# Learned estimates of DFT results for materials that may not exist (not simulated directly)

Within ML-r²SCAN+U, SiNbO4 (C2/m, monoclinic) (remark: without LO-TO splitting) is found to have a top optical phonon of 1000 cm⁻¹. Ca3Ni3PoO8 (R-3m) was studied in ML-r²SCAN+U (remark: without LO-TO splitting), where its top optical phonon equals 539 cm⁻¹. Re3Bi2Te3As (Cmc21) was studied in ML-r2SCAN (remark: without LO-TO splitting), where its top optical phonon equals 262 cm⁻¹. LaScNb2O6 (Pm-3m, cubic) was studied in ML-r2SCAN (remark: without LO-TO splitting), where its top optical phonon equals 675 cm⁻¹. BaNiOS (Cmcm, orthorhombic) was studied in ML-r2SCAN (remark: without LO-TO splitting), where its top optical phonon equals 557 cm⁻¹. Within ML-r2SCAN, Rb5SbO5 (C2, monoclinic) (remark: without LO-TO splitting) is found to have a top optical phonon of 616 cm⁻¹. orthorhombic perovskite calcium ruthenium trioxide was studied in ML-r2SCAN (remark: without LO-TO splitting), where its top optical phonon equals 650 cm⁻¹. Within ML-r2SCAN, SrCa3B2O7 (C2/m, monoclinic) (remark: without LO-TO splitting) is found to have a top optical phonon of 1261 cm⁻¹. Within ML-r2SCAN, LaNiGa2 (Cmcm, orthorhombic) (remark: without LO-TO splitting) is found to have a top optical phonon of 226 cm⁻¹. Within ML-PBEsol, C8H8N2O2 (P-1) (remark: without LO-TO splitting) is found to have a top optical phonon of 3230 cm⁻¹. Within ML-r2SCAN, TiSe (Pnma) (remark: without LO-TO splitting) is found to have a top optical phonon of 287 cm⁻¹. Ac2Ni3Ru2Se2O19 (P1, triclinic) was studied in ML-r2SCAN (remark: without LO-TO splitting), where its top optical phonon equals 822 cm⁻¹.